Cs8Cd4TeH4Cl16 (No. 2) was studied in ML-r²SCAN+rVV10 shifted to the HSE06 gap, where its n_c(589 nm) equals 1.82. Within ML-r²SCAN shifted to the HSE06 gap, AgLaOBr2 (No. 129) is found to have a n_c(589 nm) of 2.14. NaCa2GdO4 (No. 65) was studied in ML-r²SCAN shifted to the HSE06 gap, where its n_c(589 nm) equals 1.86. Within ML-r²SCAN shifted to the HSE06 gap, CaMgFe2S4O9 (No. 1) is found to have a n_c(589 nm) of 1.84. Within ML-r²SCAN+U shifted to the HSE06 gap, ZnVF6 (No. 136) is found to have a n_c(589 nm) of 1.64. Within ML-r²SCAN+rVV10 shifted to the HSE06 gap, Si6H4F3N (P212121) is found to have a n_c(589 nm) of 2.14. Within ML-r²SCAN shifted to the HSE06 gap with spin–orbit coupling, K2Rb3Pa5N10 (No. 29) is found to have a n_c(589 nm) of 2.39. Au2ZrF6 (R32) was studied in ML-r²SCAN shifted to the HSE06 gap, where its n_c(589 nm) equals 1.77. Within ML-r²SCAN+rVV10 shifted to the HSE06 gap, FrKLa2Ge2Se8 (No. 4) is found to have a n_c(589 nm) of 2.59. SrGeP2 (No. 122) was studied in ML-r²SCAN shifted to the HSE06 gap, where its n_c(589 nm) equals 3.23. Mg3As2 (No. 167) was studied in ML-r²SCAN shifted to the HSE06 gap, where its n_c(589 nm) equals 3.43. NaGaS2 (No. 33) was studied in ML-r²SCAN shifted to the HSE06 gap, where its n_c(589 nm) equals 2.13. VAs4O12 (No. 60) was studied in ML-r²SCAN+U shifted to the HSE06 gap, where its n_c(589 nm) equals 1.94. Within ML-r²SCAN+rVV10 shifted to the HSE06 gap, Rb2ZrBrCl5 (No. 147) is found to have a n_c(589 nm) of 1.85. VTa4O12 (No. 60) was studied in ML-r²SCAN+U shifted to the HSE06 gap, where its n_c(589 nm) equals 2.21. Within ML-r²SCAN+rVV10 shifted to the HSE06 gap, BaB2Se4 (Cccm) is found to have a n_c(589 nm) of 2.43.